glassy Ge0.49Te0.23S0.28 | ML-r2SCAN+rVV10 (remark: a learned potential made the glass) | ΔE_form: -0.06 eV per atom
Sc21In7Ga2Ni2 in Fddd, no. 70 | ML-DFT-r2SCAN | estimated band-gap energy: 0.00 eV